Machine-learning estimates, not calculations

an orthorhombic Hf₃AlN (001)/trigonal Ho₂O₂Se (0001) stack was studied in ML-r2SCAN+rVV10 (remark: this method failed a lab check: work of separation), where its work of separation equals 2.11 J/m².
Within ML-r2SCAN+rVV10, a rock-salt ErAs (100)/orthorhombic Sr₂SnS₄ (010) stack (remark: this method failed a lab check: work of separation) is found to have a work of separation of 0.62 J/m².
Ta-ended Ta₂AlC (0001) with a Na (110) overlayer was studied in ML-r2SCAN+rVV10 (remark: this method has passed no lab check, and failed one on pairs that react), where its work of separation equals 1.48 J/m².
Within ML-r2SCAN+rVV10, a monoclinic Ni₃Sn₄ (201̄)/cubic Li₂S (111) stack (remark: this method failed a lab check: work of separation) is found to have a work of separation of 0.62 J/m².
Within ML-r2SCAN+rVV10, Cmcm YGe3(010) on Pm-3m BaSnO3(110) (remark: this method failed a lab check: work of separation) is found to have a work of separation of 2.46 J/m².
Within ML-r2SCAN+rVV10, a cubic V₃Si (100)/tetragonal WSi₂ (001) stack is found to have a work of separation of 4.44 J/m².
Within ML-r2SCAN+rVV10, a hexagonal Zr (101̄0)/L21 Co₂FeAl (111) stack is found to have a work of separation of 4.59 J/m².
Within ML-r2SCAN+rVV10, a tetragonal TiGa₃ (001)/hexagonal VB₂ (101̄2) stack is found to have a work of separation of 3.8 J/m².